Surrogate-model predictions

At the ML-estimated HSE06 level, K at an interstitial site paired with Zn at a site normally held by Si at nearest-neighbour distance in quartz (SiO2) (space group P3221) (remark: shallow levels aren't counted) shows a +1/0 thermodynamic level below the CBM of 6.7 eV.

According to surrogate HSE06, tellurium substituting for oxygen beside iron in place of one titanium atom in tetragonal SrTiO3 (remark: shallow levels aren't counted) has a +6/+4 transition level relative to the CBM (downward) of 2.69 eV.